Estimates for ideal, clean interfaces

RbAlF4 (100) with a ScGe (001) overlayer
functional: ML-r²SCAN+rVV10
remark: this method failed a lab check: work of separation
work of separation: 0.78 J/m²

Zr (10-11) with a Ti2N (210) overlayer
functional: ML-r²SCAN+rVV10
work of separation: 3.73 J/m²

OsP2 (010) with a Ti3Al (0001) overlayer
functional: ML-r²SCAN+rVV10
remark: this method failed a lab check: work of separation
work of separation: 4.8 J/m²

P-3m1 Ti2O(10-10) on Cmcm TaB(001)
functional: ML-r²SCAN+rVV10
work of separation: 5.09 J/m²

Pa-3 PdSb2(110) on Pnma Ir2Si(010)
functional: ML-r²SCAN+rVV10
work of separation: 2.68 J/m²

Er (10-11) with a HfN (100) overlayer
functional: ML-r²SCAN+rVV10
work of separation: 2.44 J/m²

YB4 (100) with a PdGa (111) overlayer
functional: ML-r²SCAN+rVV10
work of separation: 2.94 J/m²

Fm-3m Cu(110) on Pm-3m LaPb3(110)
functional: ML-r²SCAN+rVV10
work of separation: 2.13 J/m²